{"compound": "monoclinic MnNb8Co3O24", "space_group": "P2_1/c", "method": "ML-r2SCAN+U", "remark": "without LO-TO splitting", "ω_max(Γ) [cm^-1]": 863}
{"compound": "triclinic InAsSe3S", "space_group": "P1", "method": "ML-r2SCAN+rVV10", "remark": "without LO-TO splitting", "ω_max(Γ) [cm^-1]": 369}
{"compound": "trigonal Cs8Li8Mn7NiTe16", "space_group": "P-3c1", "method": "ML-r2SCAN+rVV10", "remark": "without LO-TO splitting", "ω_max(Γ) [cm^-1]": 359}
{"compound": "orthorhombic Ti2Cr3Ge4", "space_group": "Pnma", "method": "ML-r2SCAN meta-GGA", "remark": "without LO-TO splitting", "ω_max(Γ) [cm^-1]": 327}
{"compound": "Sr4LaCu7S2O14", "space_group": "P212121", "method": "ML-r2SCAN meta-GGA", "remark": "without LO-TO splitting", "ω_max(Γ) [cm^-1]": 994}
{"compound": "monoclinic thulium tantalate", "space_group": "C2/c", "method": "ML-r2SCAN meta-GGA", "remark": "without LO-TO splitting", "ω_max(Γ) [cm^-1]": 811}
{"compound": "trigonal Zn3HfTi2N6", "space_group": "P31m", "method": "ML-r2SCANh", "remark": "without LO-TO splitting", "ω_max(Γ) [cm^-1]": 727}
{"compound": "orthorhombic C2H6AlF4N5", "space_group": "Fdd2", "method": "ML-r2SCAN+rVV10", "remark": "without LO-TO splitting", "ω_max(Γ) [cm^-1]": 3573}
{"compound": "cubic AgSn", "space_group": "Pm-3m", "method": "ML-r2SCAN meta-GGA", "remark": "without LO-TO splitting", "ω_max(Γ) [cm^-1]": 114}
{"compound": "Ca16H32PdPt7", "space_group": "P21", "method": "ML-HSEsol", "remark": "without LO-TO splitting", "ω_max(Γ) [cm^-1]": 2047}
{"compound": "rhombohedral Li3Co2GaO6", "space_group": "R-3", "method": "ML-r2SCAN+U", "remark": "without LO-TO splitting", "ω_max(Γ) [cm^-1]": 647}
{"compound": "BiNiSbO6", "space_group": "P42nm", "method": "ML-r2SCAN+U", "remark": "without LO-TO splitting", "ω_max(Γ) [cm^-1]": 731}
{"compound": "Lu4Mn3GaAsO14", "space_group": "Cm", "method": "ML-r2SCAN+U", "remark": "without LO-TO splitting", "ω_max(Γ) [cm^-1]": 755}
{"compound": "rhombohedral La2CoGaO6", "space_group": "R-3", "method": "ML-r2SCAN+U", "remark": "without LO-TO splitting", "ω_max(Γ) [cm^-1]": 721}
{"compound": "Ca7NiO8", "space_group": "I41/amd", "method": "ML-r2SCAN+U", "remark": "without LO-TO splitting", "ω_max(Γ) [cm^-1]": 490}
{"compound": "trigonal AgZnAlF6", "space_group": "P-31c", "method": "ML-r2SCAN meta-GGA", "remark": "without LO-TO splitting", "ω_max(Γ) [cm^-1]": 611}
{"compound": "orthorhombic Rb2CoSe2", "space_group": "Ibam", "method": "ML-r2SCAN+rVV10", "remark": "without LO-TO splitting", "ω_max(Γ) [cm^-1]": 233}
{"compound": "triclinic Na3Li2Cu3Ti4Nb12", "space_group": "P-1", "method": "ML-r2SCAN+U", "remark": "without LO-TO splitting", "ω_max(Γ) [cm^-1]": 353}
{"compound": "triclinic YVO3", "space_group": "P-1", "method": "ML-r2SCAN+U", "remark": "without LO-TO splitting", "ω_max(Γ) [cm^-1]": 659}
{"compound": "rhombohedral aluminum molybdate", "space_group": "R-3", "method": "ML-r2SCAN meta-GGA", "remark": "without LO-TO splitting", "ω_max(Γ) [cm^-1]": 1043}
{"compound": "monoclinic MgZn7Pb4O16", "space_group": "C2/c", "method": "ML-r2SCAN meta-GGA", "remark": "without LO-TO splitting", "ω_max(Γ) [cm^-1]": 608}
{"compound": "monoclinic Li2Cr2O7·2H2O", "space_group": "C2/c", "method": "ML-r2SCAN meta-GGA", "remark": "without LO-TO splitting", "ω_max(Γ) [cm^-1]": 3516}
{"compound": "MgTeO4", "space_group": "P21/c", "method": "ML-r2SCAN+U", "remark": "without LO-TO splitting", "ω_max(Γ) [cm^-1]": 802}
{"compound": "triclinic ZnGa2SnP4", "space_group": "P-1", "method": "ML-r2SCAN+rVV10", "remark": "without LO-TO splitting", "ω_max(Γ) [cm^-1]": 382}